Surrogate-model predictions

crystal & symmetry & system & method & remark & result \\
\hline
4H-carborundum & - & Sc–Pt complex (Sc$_{\mathrm{C}}$–Pt$_{\mathrm{C}}$) & ML-HSE06 hybrid DFT & shallow levels aren't counted & (3+/2+) charge transition level above the VBM 0.44 eV \\
baddeleyite-type hafnium(IV) oxide & - & Li–Cu complex (Li$_{\mathrm{i}}$–Cu$_{\mathrm{i}}$) & ML-estimated HSE06 hybrid DFT & shallow levels aren't counted & (4+/3+) charge transition level above the VBM 0.46 eV \\
theta-aluminum(III) oxide & - & Na–Mg complex (Na$_{\mathrm{i}}$–Mg$_{\mathrm{Al}}$) & ML-predicted HSE06 hybrid DFT & shallow levels aren't counted & (+/0) charge transition level above the VBM 0.15 eV \\
diamond cubic elemental silicon & - & Li–Sb complex (Li$_{\mathrm{i}}$–Sb$_{\mathrm{Si}}$) & estimated HSE06 hybrid DFT & shallow levels aren't counted & (2+/0) charge transition level above the VBM 0.99 eV \\
hafnium zirconate & Pc & P–N complex (P$_{\mathrm{Zr}}$–N$_{\mathrm{O}}$), long-range-ordered alloy & estimated HSE06 hybrid DFT & shallow levels aren't counted & (4+/2+) charge transition level above the VBM 1.91 eV \\
α-quartz germanium(IV) oxide & - & W–Li complex (W$_{\mathrm{Ge}}$–Li$_{\mathrm{Ge}}$) & surrogate HSE06 hybrid DFT & shallow levels aren't counted & (-/2-) charge transition level above the VBM 4.43 eV \\
β-gallium sesquioxide & - & C–Y complex (C$_{\mathrm{i}}$–Y$_{\mathrm{Ga}}$) & estimated HSE06 hybrid DFT & shallow levels aren't counted & (+/0) charge transition level above the VBM 3.19 eV \\
rutile SnO2 & P42/mnm & Y on Sn's site next to interstitial Cr & ML-predicted HSE06 hybrid DFT & shallow levels aren't counted & (2+/+) charge transition level above the VBM 1.96 eV \\
hafnon (hafnium(IV) silicate) & - & Ga–F complex (Ga$_{\mathrm{Si}}$–F$_{\mathrm{O}}$) & ML-HSE06 hybrid DFT & shallow levels aren't counted & (+/0) charge transition level above the VBM 0.4 eV \\
diamond (carbon) & - & Cl–Y complex (Cl$_{\mathrm{i}}$–Y$_{\mathrm{C}}$) & ML-HSE06 hybrid DFT & shallow levels aren't counted & (2+/+) charge transition level above the VBM 0.88 eV \\
hexagonal La2O3 & P-3m1 & B on La's site next to C on La's site & estimated HSE06 hybrid DFT & shallow levels aren't counted & (-/3-) charge transition level above the VBM 4.11 eV \\
tetragonal strontium titanium trioxide & I4/mcm & La–Cu complex (La$_{\mathrm{Sr}}$–Cu$_{\mathrm{Ti}}$) & ML-estimated HSE06 hybrid DFT & shallow levels aren't counted & (-/2-) charge transition level above the VBM 1.83 eV \\